Predictions of a model fitted to DFT for possibly hypothetical materials (not first-principles results):

With ML-DFT-r2SCAN, we obtain for Mg2Fe3O3S2 [#55] an elastic constant (C11) of 189 GPa.
Calculations on HfCu4Cd intermetallic [#216] with ML-DFT-r2SCAN yield an elastic constant (C11) of 221 GPa.
With ML-DFT-r2SCAN, we obtain for MoNi7 intermetallic [#139] an elastic constant (C11) of 331 GPa.
Calculations on calcium ruthenium silicide (CaRu2Si2) [#139] with ML-DFT-r2SCAN yield an elastic constant (C11) of 244 GPa.
With ML-DFT-r2SCAN, we obtain for HfPd2Sc2 intermetallic [#12] an elastic constant (C11) of 159 GPa.
Calculations on BaLaPt4Cd2 [P-6m2] with ML-DFT-r2SCAN yield an elastic constant (C11) of 142 GPa.
With ML-r2SCAN+rVV10, we obtain for Nd5CdTe4 [I4/m] an elastic constant (C11) of 123 GPa.
Calculations on Sc4Zn2In5 intermetallic [#35] with ML-DFT-r2SCAN yield an elastic constant (C11) of 131 GPa.
Calculations on Sr2La10SeS7 [#164] with ML-r2SCAN+rVV10 yield an elastic constant (C11) of 103 GPa.
Calculations on BaYAl3 [I4mm] with ML-DFT-r2SCAN yield an elastic constant (C11) of 87 GPa.
Calculations on SrCu2GeAs [#107] with ML-DFT-r2SCAN yield an elastic constant (C11) of 153 GPa.
Calculations on ZrSc4Si8Ni2Pt4 [#10] with ML-DFT-r2SCAN yield an elastic constant (C11) of 255 GPa.
Calculations on LaPb2Sb [P4/mmm] with ML-r2SCAN+rVV10 yield an elastic constant (C11) of 75 GPa.
With ML-DFT-r2SCAN, we obtain for LaScSn3AsRh4 [#115] an elastic constant (C11) of 188 GPa.
With ML-DFT-r2SCAN, we obtain for erbium tin sulfide (ErSn6S8) [#148] an elastic constant (C11) of 46 GPa.
With ML-DFT-r2SCAN, we obtain for La4IrAg2 intermetallic [#166] an elastic constant (C11) of 64 GPa.
Calculations on C11H11EuN3O8 [#2] with ML-r2SCAN+rVV10 yield an elastic constant (C11) of 36 GPa.
With ML-DFT-r2SCAN, we obtain for La9NiAgPb9Au4 [#186] an elastic constant (C11) of 103 GPa.
Calculations on Ca3Mg2 intermetallic [#148] with ML-DFT-r2SCAN yield an elastic constant (C11) of 41 GPa.
Calculations on Sc3V15Ga9Cu11W12 [P3] with ML-DFT-r2SCAN yield an elastic constant (C11) of 298 GPa.
Calculations on lanthanum molybdenum oxide (LaMo2O6) [#12] with ML-DFT-r2SCAN yield an elastic constant (C11) of 233 GPa.
Calculations on thorium indium iron arsenide (Th4In2Fe2As5) [#11] with ML-DFT-r2SCAN yield an elastic constant (C11) of 138 GPa.
Calculations on RhCu4Li3 intermetallic [#139] with ML-DFT-r2SCAN yield an elastic constant (C11) of 143 GPa.
Calculations on Be3ZnGa3Ag intermetallic [#1] with ML-DFT-r2SCAN yield an elastic constant (C11) of 156 GPa.
Calculations on calcium niobium nitride (CaNbN2) [#141] with ML-DFT-r2SCAN yield an elastic constant (C11) of 415 GPa.
Calculations on ScTiAg6 intermetallic [#123] with ML-DFT-r2SCAN yield an elastic constant (C11) of 146 GPa.
With ML-DFT-r2SCAN, we obtain for W2Ni3Ir4 intermetallic [#12] an elastic constant (C11) of 495 GPa.
With ML-DFT-r2SCAN, we obtain for Ba2Ga3Cr3 intermetallic [#47] an elastic constant (C11) of 82 GPa.
Calculations on BaMnAl4Ru4Rh2 [#166] with ML-DFT-r2SCAN yield an elastic constant (C11) of 251 GPa.
With ML-DFT-r2SCAN, we obtain for Y3La3Fe2Au intermetallic [#189] an elastic constant (C11) of 68 GPa.
With ML-r2SCAN+U, we obtain for aluminum iron chromium oxide (AlFeCrO4) [#91] an elastic constant (C11) of 338 GPa.
Calculations on K3TlO2 [Pnma] with ML-DFT-r2SCAN yield an elastic constant (C11) of 45 GPa.